Estimated by a model fitted to DFT

## Pnma NiSi(111) on Pnma Ni2Ge(001)
ML-r²SCAN+rVV10 results
work of separation: 4.55 J/m²

## Pm-3n Mo3Ge(100) on P63/mmc Os(0001)
ML-r²SCAN+rVV10 results
work of separation: 4.7 J/m²

## P63/mmc Mo2GaC(0001) on P63/mcm Zr5Si3(10-10)
ML-r²SCAN+rVV10 results
work of separation: 5.01 J/m²

## I4/mmm TiGa3(112) on Pnma NaMgF3(001)
ML-r²SCAN+rVV10 results
remark: this method failed a lab check: work of separation
work of separation: 0.63 J/m²

## YB4(100) (P4/mbm)/W(111) (Pm-3n) interface
ML-r²SCAN+rVV10 results
work of separation: 3.9 J/m²

## Cu3VSe4(110) (P-43m)/BaB2Se6(001) (Cmce) interface
ML-r²SCAN+rVV10 results
work of separation: 0.5 J/m²

## ZrTe(11-20) (P-6m2)/Cr(100) (Im-3m) interface
ML-r²SCAN+rVV10 results
work of separation: 1.59 J/m²

## TiGa3(001) (I4/mmm)/Li3PO4(101) (Pnma) interface
ML-r²SCAN+rVV10 results
remark: this method failed a lab check: work of separation
work of separation: 0.63 J/m²